Surrogate-model predictions (not first-principles results).

Task: estimate the ML-r2SCAN+rVV10 result for a (011)-oriented surface of Ca$_2$LaRe (space group Cmcm, No. 63).
Answer: surface energy per unit area 0.69 J/m^2

Q: What does ML-r2SCAN meta-GGA give for a (101)-oriented surface of ZrRh$_2$Bi$_2$ (space group I4/mmm, No. 139)?
A: The vacuum work function is 4.11 eV.

Task: estimate the ML-r2SCAN+rVV10 result for K2Ag10Te3S3 (space group Cc).
Answer: bulk modulus 42.5 GPa

Task: estimate the ML-r2SCAN meta-GGA result for YSe in contact with Si(100), with B segregated at the interface.
Answer: interface energy E$_{int}$ 0.55 J/m^2

Q: What does ML-r2SCAN meta-GGA give for YOF (yttrium oxide fluoride) (space group P4/nmm, No. 129) (temperature: 300 K)?
A: The lattice thermal conductivity κ$_{pure}$ of isotopically pure material is 5.7 W/m-K.

Q: What does ML-r2SCAN meta-GGA give for Ca$_2$Sn$_3$O$_8$ (space group Pc, No. 7)?
A: The conduction-band effective mass is 0.37 m_0.

Q: What does ML-r2SCAN+U give for Cu2YO4 (space group C2/c) (at 300 K)?
A: The lattice thermal conductivity κ$_{pure}$ of isotopically pure material is 16.4 W/m-K.

Task: estimate the ML-r2SCAN+rVV10 result for Fm-3m RbCl(110) on Aea2 Si2CN4(100) (remark: this method failed a lab check).
Answer: ideal work of separation 0.55 J/m^2

Task: estimate the ML-DD-RSH-CAM result for a Cu substitutional on Te (Cu$_\text{Te}$) in Te$_2$WO$_7$ (space group Pmn2$_1$, No. 31) (remark: further charges may be stable).
Answer: trap level E$_t$ − E$_v$ (0/−1) 1.76 eV

Task: estimate the ML-r2SCAN+rVV10 result for melt-quenched amorphous silicon aluminum strontium oxide (Si$_{0.72}$Al$_{0.17}$Sr$_{0.11}$O$_{1.805}$) (remark: a learned potential made the glass).
Answer: energy of formation -3.07 eV per atom

Task: estimate the ML-r2SCAN meta-GGA result for melt-quenched amorphous silicon titanium lithium oxide (Si$_{0.62}$Ti$_{0.19}$Li$_{0.19}$O$_{1.715}$) (remark: a learned potential made the glass).
Answer: static relative permittivity ε$_r$ 6.52

Q: What does ML-HSE06, on the structure from r2SCAN+U give for Ra$_2$FeNpO$_6$ (space group I4/mmm, No. 139)?
A: The ε$_{inf}$ is 4.71.

Task: estimate the ML-r2SCAN with HSE06 band edges result for PtGe in contact with ZnO(0001) (remark: this method failed a lab check).
Answer: n-SBH 0.28 eV

Task: estimate the ML-r2SCAN meta-GGA result for MgRh$_2$As (space group P4/mmm, No. 123).
Answer: free-carrier plasma frequency 4.94 eV

Q: What does ML-r2SCAN+rVV10 give for Fm-3m CaS(100) on P6/mmm CoSn(0001), fit 2 (remark: this method failed a lab check)?
A: The ideal work of separation is 1.15 J/m^2.

Q: What does ML-r2SCAN+rVV10 with HSE06 band edges give for the CoAl(111)/Cu$_2$ZnSiTe$_4$(001) interface (remark: this method failed a lab check)?
A: The n-SBH is 0.44 eV.